Surrogate-model predictions

Formula, System, Functional, Neutral binding energy [eV]
orthorhombic Si2N2O, indium at a silicon site paired with a potassium interstitial, surrogate HSE06, 6.18